{"compound": "rhombohedral LiScS2", "space_group": "R-3m", "method": "ML-r2SCAN", "energy separation ΔE to the next valence band [eV]": 0.006}